Estimates from a network trained on simulations for materials that may not exist (not first-principles results).

Task: estimate the ML-r2SCAN with hybrid band edges result for the interface between a-Ga0.8Ti0.2O1.6 and 4H-SiC (remark: a learned potential made the glass; this method failed a lab check).
Answer: CBO (insulator minus the semiconductor) -0.3 eV

Task: estimate the ML-r2SCAN+rVV10 result for amorphous silicon barium aluminum oxynitride (Ba/(Si+Ba+Al) = 0.18, Al/(Si+Ba+Al) = 0.1, N/(N+O) = 0.65) (remark: a learned potential made the glass).
Answer: ρ 3.5 g/cm3

Task: estimate the ML-r2SCAN+rVV10 result for Rb8AgN2 (C2/m).
Answer: plasma frequency ω_p 1.6 eV

Task: estimate the ML-r2SCAN+rVV10 result for a-B0.76Mg0.18Zr0.06O1.44 (remark: a learned potential made the glass).
Answer: energy of formation ΔE_f -2.7 eV per atom